Estimates, from a fitted model

For each compound: ML-estimated refractive index; ML-estimated energy gap [eV]; ML-estimated Debye temperature θ_D [K]; ML-estimated coefficient of thermal conductivity [W/mK]; ML-estimated volume per atom [Å³]
CdP0.01Sb0.99 is 4.56, 0.46, 178, 1.62, 28.6
LaH0.92Br0.06I1.94 is 2.22, 4.06, 162, 1.78, 30.9
Be0.3Zn0.7GeAs2 is 3.57, 1.26, 348, 7.2, 21.6
Rb4B9AsH2O19 is 1.54, 5.09, 354, 1.83, 12.96
Nb0.36Ta0.64BO4 is 2.22, 4.49, 708, 13.4, 8.95
Rb2Co2Se3O12 is 1.68, 3.44, 288, 1.90, 15.30
Na2FeBr2Cl2 is 1.70, 3.00, 208, 0.97, 24.9
Na8Cr2Si3O13 is 1.63, 3.43, 526, 2.04, 11.99